crystal  space group  case  method  remark  result
Cu with Re in solid solution (500 K)  -  -  ML-r²SCAN  -  free energy change per solute atom on segregation from the bulk to grain boundaries -0.26 eV
Ca5Pt2Ge2  Cmce  (010) surface  ML-r²SCAN  -  work function 2.86 eV
NiO4V2  #227  -  ML-r2SCAN+U  -  B_0 196 GPa
film of ScP on 4H-SiC(0001)  -  -  ML-r2SCAN with HSE06 band edges  this method failed a lab check  n-type Schottky barrier height 1.46 eV
BaIn4La5  #123  -  ML-r²SCAN  -  shear modulus G 17.6 GPa
P-6m2 InSe(0001) with a P63/m Sr3GaN3(0001) overlayer  -  -  ML-r2SCAN+rVV10  this method failed a lab check  W_sep 0.40 J/m^2
BiHo7I48Na24  #2  -  ML-r2SCAN+rVV10  4f levels left out  estimated energy gap 3.30 eV
DyMg14Pd2U7(11-22) slab  #149  -  ML-r²SCAN  -  work function 3.45 eV
Mo3Te5  #8  -  ML-r2SCAN+rVV10  -  estimated energy gap 0.00 eV
BaS3Zr(010) slab  #63  -  an ML model of the study of adsorption in HSE06 (starting from r2SCAN+rVV10's structures)  -  HSE06 adsorption energy of CO -0.34 eV
CaCe8F48Sr7  #2  -  ML-HSE  -  estimated energy gap 4.61 eV
amorphous (SiO2)0.561(Al2O3)0.274(ZrO2)0.166  -  -  ML-r2SCAN+rVV10  a learned potential made the glass  formation energy per atom -3.12 eV/atom